Approximate values: calculated results with some random noise added.

Using approximate r²SCAN+rVV10, we find that the work of separation for the TaN (100) [Fm-3m]/YNi<sub>2</sub> (100) [Fd-3m] interface is 2.9 J/m2.
Here the (0/−1) charge transition level below the CBM for Zr on Hf's site in monoclinic HfO2 (P21/c) is given by approximate hybrid DFT (HSE06) as about -0.28 eV.
Property: valence band offset of In<sub>0.4375</sub>Ga<sub>0.5625</sub>As<sub>0.4375</sub>Sb<sub>0.5625</sub> with respect to InAs; system: an In<sub>0.4375</sub>Ga<sub>0.5625</sub>As<sub>0.4375</sub>Sb<sub>0.5625</sub>/InAs heterostructure, (110) orientation, at the in-plane lattice constant of InAs; approximate HSE06 + SOC value: about 0.3 eV.
Property: ΔE<sub>seg</sub> (GaAs bulk → interface); system: C in place of As at the interface of AlAs on GaAs(001) (1.56×10¹⁴ per cm²); approximate hybrid DFT (HSE06) value: about -0.5 eV.
What does approximate DFT (r2SCAN) give for the segregation energy from bulk Ge of F as an interstitial at the interface of GaAs on Ge(001) (1.55×10¹⁴ per cm²)? about -0.5 eV.
Approximate DFT (r2SCAN) predicts the barrier to migration along the (0 0 1) plane for boron diffusing interstitially in gallium nitride (singly positive) to be about 1.6 eV.
With the approximate DFT (r2SCAN) functional, the (−1/−2) charge transition level above the VBM for the zinc-vacancy pair (Zn<sub>Al</sub>–V<sub>Al</sub>) in aluminum nitride (remark: Zn_Al–v_Al can rearrange into a lower defect) works out to about 1.67 eV.
Our approximate DFT (r2SCAN) estimate of the ΔE<sub>seg</sub> (Si<sub>0.5</sub>Ge<sub>0.5</sub> bulk → interface) for P incorporated on Ge or Si sites at the boundary between the Si<sub>0.5</sub>Ge<sub>0.5</sub> layer and the underlying Si(111) (1.95×10¹⁴ per cm²) (remark: the alloy is an ordered stand-in) is -0.10 eV.
The approximate hybrid DFT (HSE06) value of the valence band offset of In<sub>0.25</sub>Ga<sub>0.75</sub>As with respect to GaAs for the interface of In0.25Ga0.75As on GaAs(001) is about 0.08 eV.
With approximate DFT (r2SCAN), the ΔE<sub>seg</sub> (GaAs bulk → interface) for the Sc-on-Ga or Sc-on-In substitutional defect at the interface of In<sub>0.5</sub>Ga<sub>0.5</sub>P on (001) GaAs (0.78×10¹⁴ per cm²) is -0.3 eV.
With the approximate HSE06 + SOC functional, the E<sub>seg</sub> (bulk → site) for the Sn-doped a-Ti<sub>0.50</sub>Si<sub>0.50</sub>/Si contact (sample 4, dopant on Si site 2 in the film, coordination 5 Ti + 2 Si) works out to -0.60 eV.
